Surrogate-model predictions

## R-3m NaHF2(11-20) on P-3m1 Mg3Sb2(0001)
estimated r2SCAN+rVV10 results
work of separation (WoS): 0.75 J/m2

## cubic MgO(100)/rhombohedral CuFeO2(01-12) interface
estimated r2SCAN+rVV10 results
work of separation (WoS): 1.73 J/m2

## hexagonal Hf(0001)/rhombohedral PtCoO2(0001) interface
estimated r2SCAN+rVV10 results
work of separation (WoS): 7.49 J/m2

## cubic Fe3Si(110)/tetragonal Ta2B(101) interface
estimated r2SCAN+rVV10 results
work of separation (WoS): 4.78 J/m2

## cubic ScAl3(100)/orthorhombic BaTiO3(100) interface
estimated r2SCAN+rVV10 results
remark: this method failed a lab check: work of separation
work of separation (WoS): 2.39 J/m2

## cubic Rh2P(111)/tetragonal CoPt(100) interface
estimated r2SCAN+rVV10 results
work of separation (WoS): 3.15 J/m2

## Sb(0001)/ZrC(110)
estimated r2SCAN+rVV10 results
remark: this method has passed no lab check, and failed one on pairs that react
interfacial cleavage energy: 1.81 J/m2

## hexagonal WC(11-20)/trigonal Ba5Ta4O15(0001) interface
estimated r2SCAN+rVV10 results
remark: this method failed a lab check: work of separation
work of separation (WoS): 1.73 J/m2

## cubic Nb3Al2C(110)/rhombohedral RbErS2(0001) interface
estimated r2SCAN+rVV10 results
remark: this method failed a lab check: work of separation
work of separation (WoS): 0.41 J/m2

## cubic TmIn3(110)/cubic Ge(110) interface
estimated r2SCAN+rVV10 results
remark: this method failed a lab check: work of separation
work of separation (WoS): 1.88 J/m2

## orthorhombic Ta5B6(010)/tetragonal TiAl(110) interface
estimated r2SCAN+rVV10 results
work of separation (WoS): 4.5 J/m2

## tetragonal Ga2Te5(101)/cubic RbCaF3(110) interface
estimated r2SCAN+rVV10 results
work of separation (WoS): 0.58 J/m2

## cubic RhSi(100)/hexagonal Hf(0001) interface
estimated r2SCAN+rVV10 results
work of separation (WoS): 4.13 J/m2

## cubic Ti3AlC(110)/orthorhombic YCrO3(100) interface
estimated r2SCAN+rVV10 results
remark: this method failed a lab check: work of separation
work of separation (WoS): 3.29 J/m2

## hexagonal SrAgP(10-12)/monoclinic CaAl4O7(100) interface
estimated r2SCAN+rVV10 results
work of separation (WoS): 1.06 J/m2

## tetragonal ZnCN2(100)/orthorhombic BaCO3(100) interface
estimated r2SCAN+rVV10 results
work of separation (WoS): 0.82 J/m2

## cubic Co2FeAl(110)/cubic InTe(111) interface
estimated r2SCAN+rVV10 results
work of separation (WoS): 1.83 J/m2

## monoclinic ZnAs2(100)/cubic ZnS(110) interface
estimated r2SCAN+rVV10 results
work of separation (WoS): 0.33 J/m2

## tetragonal Mo2B(001)/cubic KMgF3(110) interface
estimated r2SCAN+rVV10 results
remark: this method failed a lab check: work of separation
work of separation (WoS): 0.71 J/m2

## trigonal SiO2(10-10)/cubic AgBr(100) interface
estimated r2SCAN+rVV10 results
work of separation (WoS): 1.14 J/m2

## cubic YbIn(100)/cubic Mo(100) interface
estimated r2SCAN+rVV10 results
work of separation (WoS): 3.42 J/m2

## tetragonal RuO2(110)/cubic YZn(100) interface
estimated r2SCAN+rVV10 results
work of separation (WoS): 5.24 J/m2

## orthorhombic SrNbO3(101)/cubic ErAs(100) interface
estimated r2SCAN+rVV10 results
work of separation (WoS): 2.16 J/m2

## monoclinic Nb6C5(110)/hexagonal Sr(0001) interface
estimated r2SCAN+rVV10 results
work of separation (WoS): 2.18 J/m2

## rhombohedral Ni3S2(10-11)/tetragonal W2B(001) interface
estimated r2SCAN+rVV10 results
work of separation (WoS): 3.9 J/m2

## Pd(111)/Si-terminated Mo5Si3(110)
estimated r2SCAN+rVV10 results
remark: this method has passed no lab check, and failed one on pairs that react
interfacial cleavage energy: 4.2 J/m2

## cubic Li(110)/orthorhombic CaAg(010) interface
estimated r2SCAN+rVV10 results
work of separation (WoS): 0.95 J/m2

## tetragonal MoO2(001)/rhombohedral Bi2Se3(0001) interface
estimated r2SCAN+rVV10 results
remark: this method failed a lab check: work of separation
work of separation (WoS): 0.75 J/m2

## R-3m Pt2Te3(0001) on Cmcm TlI(010)
estimated r2SCAN+rVV10 results
remark: this method failed a lab check: work of separation
work of separation (WoS): 0.32 J/m2

## P4/mmm TiAl(001) on P-6m2 ZrTe(10-10)
estimated r2SCAN+rVV10 results
work of separation (WoS): 2.99 J/m2

## cubic Ni(100)/cubic Ta3Al2C(100) interface
estimated r2SCAN+rVV10 results
work of separation (WoS): 4.71 J/m2

## orthorhombic Na2PtO2(011)/rhombohedral RhF3(01-12) interface
estimated r2SCAN+rVV10 results
work of separation (WoS): 1.36 J/m2